Task: estimate the ML-PBEsol result for TiAu3 (space group Pm-3m).
Answer: electron-phonon resistivity at 300 K 33.6 μΩ·cm

Task: estimate the ML-PBEsol result for Al2Zn9In3N3 (space group C2/c).
Answer: electron-phonon resistivity at 300 K 26.6 μΩ·cm

Q: What does ML-PBEsol+SOC give for MnGeTe (space group P4/nmm)?
A: The electron-phonon resistivity at 300 K is 62 μΩ·cm.

Task: estimate the ML-r2SCAN result for MnPdSi (space group F-43m).
Answer: electron-phonon resistivity at 300 K 19.8 μΩ·cm

Task: estimate the ML-r2SCAN result for Ho3FeB7 (space group Cmmm).
Answer: electron-phonon resistivity at 300 K 48 μΩ·cm

Q: What does ML-r2SCAN give for SrCo2Si2 (space group I4/mmm)?
A: The electron-phonon resistivity at 300 K is 14.6 μΩ·cm.

Q: What does ML-r2SCAN give for Zr2AgC (space group P6_3/mmc)?
A: The electron-phonon resistivity at 300 K is 51 μΩ·cm.

Q: What does ML-r2SCAN give for Sr2YZr4Ti8Co15 (space group P4/mmm)?
A: The electron-phonon resistivity at 300 K is 26.1 μΩ·cm.

Task: estimate the ML-r2SCAN result for Ba4Ag2N (space group I4/mmm).
Answer: electron-phonon resistivity at 300 K 98 μΩ·cm

Task: estimate the ML-r2SCAN result for MgGaCu (space group C2).
Answer: electron-phonon resistivity at 300 K 15.0 μΩ·cm

Q: What does ML-r2SCAN give for Y2AuSe (space group Cmcm)?
A: The electron-phonon resistivity at 300 K is 48 μΩ·cm.

Q: What does ML-PBEsol+SOC give for Th3PaC4 (space group I4cm)?
A: The electron-phonon resistivity at 300 K is 60 μΩ·cm.

Task: estimate the ML-PBEsol+SOC result for Ba2NiIrSi2 (space group P-4m2).
Answer: electron-phonon resistivity at 300 K 38.3 μΩ·cm

Task: estimate the ML-PBEsol result for CrSc2Te4 (space group C2/m).
Answer: electron-phonon resistivity at 300 K 91 μΩ·cm

Q: What does ML-PBEsol give for CuMn2O6 (space group Pnnm)?
A: The electron-phonon resistivity at 300 K is 78 μΩ·cm.

Q: What does ML-PBEsol give for Fe2Co8Ni (space group C2/m)?
A: The electron-phonon resistivity at 300 K is 3.86 μΩ·cm.

Q: What does ML-r2SCAN give for Hf3MgO (space group Cmcm)?
A: The electron-phonon resistivity at 300 K is 48 μΩ·cm.

Task: estimate the ML-PBEsol result for UAs (space group Fm-3m).
Answer: electron-phonon resistivity at 300 K 24.0 μΩ·cm

Task: estimate the ML-r2SCAN result for Sn3Sb2 (space group R-3m).
Answer: electron-phonon resistivity at 300 K 18.0 μΩ·cm

Task: estimate the ML-PBEsol result for CoRhS4 (space group P4/nmm).
Answer: electron-phonon resistivity at 300 K 52 μΩ·cm

Task: estimate the ML-PBEsol result for Cu2MnV3(PO4)6 (space group P1).
Answer: electron-phonon resistivity at 300 K 153 μΩ·cm

Q: What does ML-r2SCAN give for ErAgGe (space group P6_3mc)?
A: The electron-phonon resistivity at 300 K is 41.7 μΩ·cm.

Q: What does ML-r2SCAN give for Ca2Al4AgRh4 (space group Pmmm)?
A: The electron-phonon resistivity at 300 K is 18.2 μΩ·cm.

Task: estimate the ML-r2SCAN result for Al2ZnGa4Ir8 (space group R-3m).
Answer: electron-phonon resistivity at 300 K 4.8 μΩ·cm